Estimates for ideal, clean interfaces

crystal	functional	remark	result
film of V<sub>2</sub>AlC(0001) on YZn(100)	ML-r2SCAN+rVV10	-	interface separation energy 3.72 J/m2
film of ZnSnAs<sub>2</sub>(100) on BaHfN<sub>2</sub>(001)	ML-r2SCAN+rVV10	-	interface separation energy 1.11 J/m2
film of Nb<sub>3</sub>Pt(110) on Zn(10-10)	ML-r2SCAN+rVV10	-	interface separation energy 3.55 J/m2
film of Ti<sub>2</sub>GaC(10-10) on GaO<sub>2</sub>H(100)	ML-r2SCAN+rVV10	this method failed a lab check: work of separation	interface separation energy 1.3 J/m2
film of TiRu(100) on Fe<sub>3</sub>C(110)	ML-r2SCAN+rVV10	-	interface separation energy 4.54 J/m2
film of IrGe(101) on Ni(100)	ML-r2SCAN+rVV10	-	interface separation energy 3.91 J/m2
film of TbZn(100) on NbP(103)	ML-r2SCAN+rVV10	-	interface separation energy 3.12 J/m2
film of DyH<sub>2</sub>(110) on Cs<sub>2</sub>PtC<sub>2</sub>(10-10)	ML-r2SCAN+rVV10	this method failed a lab check: work of separation	interface separation energy 0.51 J/m2
film of Sc<sub>5</sub>Si<sub>3</sub>(10-10) on Ag<sub>3</sub>Sn(100)	ML-r2SCAN+rVV10	-	interface separation energy 2.41 J/m2
film of Zr<sub>2</sub>Ni(110) on HfTe<sub>2</sub>(0001)	ML-r2SCAN+rVV10	-	interface separation energy 1.72 J/m2
film of Au(110) on BaZrO<sub>3</sub>(110)	ML-r2SCAN+rVV10	this method failed a lab check: work of separation	interface separation energy 1.07 J/m2
film of MoC(10-10) on Pd<sub>3</sub>S(001)	ML-r2SCAN+rVV10	-	interface separation energy 3.16 J/m2
Fd-3m Ti2C(100) on Fd-3m Si(100)	ML-r2SCAN+rVV10	this method failed a lab check: work of separation	interface separation energy 2.63 J/m2
film of LaPb<sub>3</sub>(111) on Cu(100)	ML-r2SCAN+rVV10	-	interface separation energy 2.02 J/m2
film of ZrSi<sub>2</sub>(010) on Cu<sub>2</sub>ZnSnS<sub>4</sub>(001)	ML-r2SCAN+rVV10	this method failed a lab check: work of separation	interface separation energy 2.53 J/m2
film of Pd<sub>5</sub>B<sub>2</sub>(100) on Mo<sub>2</sub>B(101)	ML-r2SCAN+rVV10	-	interface separation energy 3.92 J/m2
film of TiN(100) on RbSmO<sub>2</sub>(0001)	ML-r2SCAN+rVV10	this method failed a lab check: work of separation	interface separation energy 0.26 J/m2
Pmmn Cu3Al(100) on Fm-3m PtIn2(111)	ML-r2SCAN+rVV10	-	interface separation energy 1.95 J/m2
film of Nb<sub>4</sub>O<sub>5</sub>(100) on BaZnF<sub>4</sub>(010)	ML-r2SCAN+rVV10	this method failed a lab check: work of separation	interface separation energy 1.03 J/m2
film of Pd<sub>2</sub>B(110) on Ac(111)	ML-r2SCAN+rVV10	-	interface separation energy 2.9 J/m2
film of AlInN<sub>2</sub>(110) [wurtzite (10-10)] on cubic GaN(111)B	ML-r2SCAN+rVV10	-	interface separation energy 2.94 J/m2
film of ScVO<sub>4</sub>(110) on YPO<sub>4</sub>(110)	ML-r2SCAN+rVV10	-	interface separation energy 1.52 J/m2
Fm-3m Cu(100) on C2/m Zn2V2O7(111)	ML-r2SCAN+rVV10	this method failed a lab check: work of separation	interface separation energy 1.1 J/m2
O-terminated PdCoO<sub>2</sub>(0001) with a Hf(0001) overlayer	ML-r2SCAN+rVV10	this method has passed no lab check, and failed one on pairs that react	work of interfacial separation per unit area 6.1 J/m2
Pnma Ir3Si4(100) on R3m NiS(11-20)	ML-r2SCAN+rVV10	-	interface separation energy 1.75 J/m2
film of CuSe<sub>2</sub>(001) on LiBr(100)	ML-r2SCAN+rVV10	this method failed a lab check: work of separation	interface separation energy 0.29 J/m2
WO<sub>3</sub>(001) with a CoAl(110) overlayer	ML-r2SCAN+rVV10	this method failed a lab check: a work of adhesion's change between two substrates	work of interfacial separation per unit area 1.26 J/m2
film of CuTe(001) on Sn(101)	ML-r2SCAN+rVV10	-	interface separation energy 0.46 J/m2
Pbcn Mo2C(010) on Pa-3 CuS2(110)	ML-r2SCAN+rVV10	-	interface separation energy 3.29 J/m2
film of ScTe(10-10) on ThO<sub>2</sub>(111)	ML-r2SCAN+rVV10	this method failed a lab check: work of separation	interface separation energy 0.58 J/m2
film of RuO<sub>2</sub>(100) on LuN(100)	ML-r2SCAN+rVV10	this method failed a lab check: work of separation	interface separation energy 1.56 J/m2
film of TaO<sub>2</sub>(100) on LaMg(110)	ML-r2SCAN+rVV10	-	interface separation energy 1.68 J/m2